# Surrogate-model predictions for known or invented materials

amorphous SiO2/HfO2 stack with an oxide layer whose cations are 75% tungsten and 25% tantalum / ML-DFT (r2SCAN) (remark: a learned potential made the glass; this method failed a lab check; the HfO2 is largely crystalline) / threshold voltage shift: -0.22 V
amorphous SiO2/HfO2 stack with an oxide layer whose cations are 50% lithium and 50% magnesium / ML-DFT (r2SCAN) (remark: a learned potential made the glass; this method failed a lab check; the HfO2 is largely crystalline) / threshold voltage shift: -0.66 V
amorphous SiO2/HfO2 stack with an oxide layer whose cations are 75% lanthanum and 25% tellurium / ML-DFT (r2SCAN) (remark: a learned potential made the glass; this method failed a lab check; the HfO2 is largely crystalline) / threshold voltage shift: -0.62 V
amorphous SiO2/HfO2 stack with an oxide layer whose cations are 50% gadolinium and 50% polonium / ML-DFT (r2SCAN) (remark: a learned potential made the glass; this method failed a lab check; the HfO2 is largely crystalline) / threshold voltage shift: -0.75 V